Machine-learning estimates, not calculations

With ML-estimated HSE06, we obtain for a nearest-neighbor Si_Hf–Mn_i pair in monoclinic HfO2 (P21/c) a binding energy (positive if they attract) (Si_Hf(0) + Mn_i(0) → Si_Hf–Mn_i(0)) of 1.29 eV.
Calculations on a nearest-neighbor Be_i–Cr_i pair in diamond cubic Si (Fd-3m) with ML-estimated HSE06 yield a binding energy (positive if they attract) (Be_i(0) + Cr_i(+1) → Be_i–Cr_i(+1)) of 0.85 eV.